{"compound": "Cd0.75Zn0.25Se/AlSb0.5625As0.4375 heterojunction, strained to In0.375Al0.625As (001)", "method": "ML-HSE06 + SOC", "remark": "this method failed a lab check", "electron barrier from the first layer into the second [eV]": 0.95}
{"compound": "Ga0.6875Al0.3125As/Zn0.75Cd0.25S0.375Se0.625 heterojunction, strained to GaAs (110)", "method": "ML-HSE06 + SOC", "remark": "this method failed a lab check", "electron barrier from the first layer into the second [eV]": -0.44}
{"compound": "Al0.4375Ga0.5625As0.625P0.375/Ga0.6875Al0.3125As heterojunction, strained to GaAs (001)", "method": "ML-HSE06 + SOC", "remark": "this method failed a lab check", "electron barrier from the first layer into the second [eV]": 0.03}
{"compound": "In0.5625Ga0.4375As/Hg0.375Zn0.625S0.5Te0.5 on GaSb(001)", "method": "ML-HSE06 + SOC", "remark": "this method failed a lab check", "electron barrier from the first layer into the second [eV]": 0.41}
{"compound": "In0.875Ga0.125As0.125P0.875/GaSb0.4375P0.5625 heterojunction, strained to GaAs (110)", "method": "ML-HSE06 + SOC", "remark": "this method failed a lab check", "electron barrier from the first layer into the second [eV]": 0.37}
{"compound": "In0.125Ga0.875As0.8125P0.1875/Zn0.4375Mg0.5625S on GaAs(001)", "method": "ML-HSE06 + SOC", "remark": "this method failed a lab check", "electron barrier from the first layer into the second [eV]": 0.42}
{"compound": "Al0.6875Ga0.3125N/In0.1875Al0.125Ga0.6875N on GaN(0001)", "method": "ML-HSE06 + SOC", "remark": "this method failed a lab check", "electron barrier from the first layer into the second [eV]": -1.20}
{"compound": "GaAs0.5625Sb0.4375/In0.4375Ga0.5625As on ZnS0.4375Te0.5625(001)", "method": "ML-HSE06 + SOC", "remark": "this method failed a lab check", "electron barrier from the first layer into the second [eV]": -0.45}
{"compound": "Al0.625In0.375P/In0.5Al0.5As0.3125P0.6875 heterojunction, strained to GaAs (001)", "method": "ML-HSE06 + SOC", "remark": "this method failed a lab check", "electron barrier from the first layer into the second [eV]": 0.18}
{"compound": "Si/Ga0.875In0.125P heterojunction, strained to AlAs0.125P0.875 (001)", "method": "ML-HSE06 + SOC", "remark": "this method failed a lab check", "electron barrier from the first layer into the second [eV]": 0.64}
{"compound": "AlAs/Ga0.875In0.125As heterojunction, strained to Ge (001)", "method": "ML-HSE06 + SOC", "remark": "this method failed a lab check", "electron barrier from the first layer into the second [eV]": -0.24}
{"compound": "Ge0.875Sn0.125/GaAs on Ge(110)", "method": "ML-HSE06 + SOC", "remark": "this method failed a lab check", "electron barrier from the first layer into the second [eV]": 0.20}
{"compound": "In0.0625Ga0.9375As0.6875Sb0.3125/In0.6875Al0.0625Ga0.25As heterojunction, strained to InP (001)", "method": "ML-HSE06 + SOC", "remark": "this method failed a lab check", "electron barrier from the first layer into the second [eV]": -0.31}
{"compound": "Mg0.8125Zn0.1875S/Al0.625Ga0.375As0.0625Sb0.9375 heterojunction, strained to Al0.5625Ga0.4375Sb (001)", "method": "ML-HSE06 + SOC", "remark": "this method failed a lab check", "electron barrier from the first layer into the second [eV]": 0.37}
{"compound": "Mg0.25Zn0.75Se/CdTe0.3125S0.6875 heterojunction, strained to In0.375Al0.625As (001)", "method": "ML-HSE06 + SOC", "remark": "this method failed a lab check", "electron barrier from the first layer into the second [eV]": -0.70}
{"compound": "In0.1875Al0.625Ga0.1875N/In0.125Al0.25Ga0.625N on GaN(10−10)", "method": "ML-HSE06 + SOC", "remark": "this method failed a lab check", "electron barrier from the first layer into the second [eV]": -0.20}